Estimated by a model fitted to DFT

Fd-3m LaMg₂(110)/P6₃/mmc Ti(10-11) | estimated r2SCAN+rVV10 | work of separation: 2.5 J/m²
P6₃mc AlN(10-10)/P-3m1 CaZn₂As₂(10-11) | estimated r2SCAN+rVV10 | work of separation: 1.07 J/m²
Cmc21 K2Se3(010) on P-3m1 Cs2PtC2(10-10) | estimated r2SCAN+rVV10 | work of separation: 0.48 J/m²
Pm-3m PrMg(100)/Fm-3m LaMg₃(100) | estimated r2SCAN+rVV10 | work of separation: 1.81 J/m²